Surrogate-model predictions for materials that may not exist (not calculations)

ML-r²SCAN+rVV10 run on amorphous Ge–Te–Se (38 at.% Ge, 37 at.% Te and 25 at.% Se) (remark: a learned potential made the glass) finished: density = 5.0 g/cm³
ML-DFT-r2SCAN run on Li2ZnGeO4 (space group No. 31) finished: mean lattice thermal conductivity with one isotope of each element at 300 K by the Boltzmann equation in r2SCAN = 17 W/(m K)
ML-HSE06 + spin-orbit coupling run on Zn0.6875Cd0.3125S0.75Se0.25–Ga0.625Al0.375As heterointerface, strained to GaAs (110) (remark: this method failed a lab check) finished: hole barrier from the first layer into the second = -1.2 eV
ML-r²SCAN+rVV10 run on SnZrTe2 (space group No. 166) finished: plasma frequency = 4.6 eV
ML-r²SCAN+rVV10 run on R-3m SrCeN2(10-14) on Cmc21 SrBi2Ta2O9(100) (remark: this method failed a lab check) finished: work of separation = 1.7 J/m²
ML-DFT-HSE06 run on Sr9Ta2Nb4O21 (space group No. 129) finished: predicted band gap = 0.0 eV
an ML model of a dielectric-dependent hybrid + spin-orbit coupling run on BiYO3/Ba0.5Pb0.5HfO3 on Sr0.5Pb0.5HfO3(001) (remark: this method failed a lab check) finished: electron barrier from the first layer into the second = 0.2 eV
ML-DFT-r2SCAN run on As8SrAl6MoF32(010) surface (space group No. 2) finished: surface energy = 0.2 J/m2
ML-DFT-r2SCAN run on Rb6PtGe2O2S6 (space group No. 14) (remark: without LO-TO splitting) finished: highest zone-center phonon frequency = 749 cm-1
ML-r²SCAN with hybrid band edges run on amorphous Zr0.6Sn0.4O2 on 4H-SiC (remark: a learned potential made the glass; this method failed a lab check) finished: electron barrier = -0.5 eV
ML-r²SCAN, averaged at 300 K, over all directions run on Sc2ZrO5 (space group No. 36) finished: mean hole mass = 2.5 mₑ
ML-r²SCAN+rVV10 run on Y6PtTe3Se2 (space group C2/m) finished: formation energy = -1.7 eV/atom
ML-r²SCAN with HSE06 band edges run on Cu2SiTe3 (space group No. 36), vacant Si site (remark: further charges may be stable) finished: transition level above valence band (0/-1) = 0.1 eV
ML-DD-RSH-CAM run on Ag2In2TeSe3 (space group No. 5), Sn replacing In (remark: further charges may be stable) finished: transition level above valence band (+1/0) = 1.2 eV
ML-r²SCAN and r²SCAN+rVV10 run on Y2Ho4Se9 (space group No. 186) finished: electronic permittivity = 6.7
ML-DFT-r2SCAN run on L12-ordered Fe3Au finished: bulk modulus = 169 GPa